{"formula": "Ag2ZnGeS4", "sg": "C2/m", "case": "antisite Zn on the Ge sublattice", "xc": "ML-r2SCAN with HSE06 band edges", "remark": "further charges may be stable", "transition level above valence band (0/-1) [eV]": 0.4}
{"formula": "amorphous ZrO2–SiO2–Ta2O5 (53.9 mol% ZrO2, 42.5 mol% SiO2, 3.6 mol% Ta2O5)", "xc": "ML-r2SCAN+rVV10", "remark": "a learned potential made the glass", "Young's modulus [GPa]": 95}
{"formula": "RbScSnCl6", "sg": "P312", "xc": "ML-r2SCAN+rVV10", "hole mass [m_e]": 12}
{"formula": "Be2Ge2Sb3P", "sg": "C2", "case": "at T = 300 K", "xc": "ML-r2SCAN+rVV10", "isotopically pure lattice thermal conductivity [W/(m K)]": 34}
{"formula": "Ti2CCl2/1L-HfSe2 junction", "xc": "ML-r2SCAN+rVV10 with HSE06 band edges", "remark": "this method failed a lab check", "electron barrier [eV]": 0.2}
{"formula": "β-AlGaO3/β-(Al0.75Ga0.25)2O3 on β-Al0.5Ga1.5O3(−201)", "xc": "an ML model of a dielectric-dependent hybrid+SOC", "remark": "this method failed a lab check", "electron barrier from the first layer into the second [eV]": 0.4}
{"formula": "Li2NH", "sg": "Pnma", "case": "Li and N on each other's sites, charge: 0", "xc": "ML-r²SCAN", "energy to exchange two nearby atoms [eV]": 4.5}
{"formula": "BL CuS2I", "xc": "ML-r2SCAN+rVV10", "remark": "this method failed a lab check", "work of separation [J/m²]": 0.27}
{"formula": "NbCr2/AlN(000-1) stack", "xc": "ML-r2SCAN with HSE06 band edges", "remark": "this method failed a lab check", "electron barrier [eV]": 1.9}
{"formula": "Mg2Ti3N2", "sg": "P-3m1", "xc": "ML-r²SCAN", "phonon-limited resistivity at 300 K [μΩ cm]": 29}
{"formula": "MgNbNiIr", "sg": "F-43m", "xc": "ML-r²SCAN", "plasma frequency [eV]": 1.2}
{"formula": "YScCu2Te4", "sg": "R3m", "case": "at T = 300 K", "xc": "ML-r2SCAN+rVV10", "isotopically pure lattice thermal conductivity [W/(m K)]": 2.6}